# A fitted model's guesses for real and hypothetical materials (not first-principles results)

Calculations on NiO6PrSb in P312, no. 149 with ML-HSE06 yield a refraction index of 2.21.
With ML-r²SCAN, of the electrons alone, at long wavelengths, we obtain for Sm9NbV3GeP3O33 in P-1 a refraction index of 1.96.